Crystal  Symmetry  Case  Functional  Remark  Result
SrAl5Ga2Ag6  #88  -  ML-r2SCAN meta-GGA  -  estimated electronic band gap 0.0 eV
InGeTeSe glass (atomic ratio In:Ge:Te:Se = 19:10:27:44)  -  -  ML-r2SCAN+rVV10  a learned potential made the glass  Young's modulus (Y) 24 GPa
Fm-3m Au(111) on R-3m CsICl2(01-12)  -  -  ML-r2SCAN+rVV10 with HSE06 band edges  this method failed a lab check  n-type barrier height 1.4 eV
TaC(100) covered by Ni3P(110)  -  -  ML-r2SCAN+rVV10  this method failed a lab check  interface separation energy 2.5 J/m²
B17H11N5O2  #2  -  ML-r2SCAN+rVV10  -  conduction-band effective mass 6 m0
ScHfFeCu  #99  -  ML-PBEsol + SOC  -  electrical resistivity at 300 K 25 micro-ohm cm
AuFeF5  #15  -  ML-r2SCAN+U and HSE06  -  ε_inf 2.9
VIr3/6H-SiC(0001)  -  -  ML-r2SCAN with HSE06 band edges  this method failed a lab check  n-type barrier height 1.7 eV
P6/mmm LaCu2(10-11) on Fm-3m MgSe(100)  -  -  ML-r2SCAN+rVV10  this method failed a lab check  interface separation energy 1.0 J/m²
Ba3SrTi4O12  I4mm  Ba migration by the vacancy mechanism, charge: 2, path: the easiest  ML-HSE06 on a learned potential's paths  -  barrier height for migration 4.4 eV
amorphous Hf54Al35Ni11 oxide  -  -  ML-r2SCAN+rVV10  a learned potential made the glass  volumetric mass density 7.4 g/cm3
1L-MoSSe (S side down)/NiTe2 interface  -  -  ML-r2SCAN+rVV10  -  energy per unit area to separate the interface into unrelaxed slabs 0.3 J/m²
ordered Ba1.5Ca1.5AsAu2  #164  V_As (q = 0), As-rich limit  ML-r2SCAN meta-GGA  -  energy of formation 3.1 eV
trigonal GeO2(01-11)/RbDyO2(10-14) heterojunction  -  -  ML-r2SCAN+rVV10 with HSE06 band edges  4f levels left out  valence band step from RbDyO2 to GeO2 -2.3 eV
Ba2ZnO2F2  #2  -  ML-r2SCAN meta-GGA  -  ε(0) 14
MgB2Se4  I-4  -  ML-G0W0 with spin-orbit coupling  -  estimated electronic band gap 3.7 eV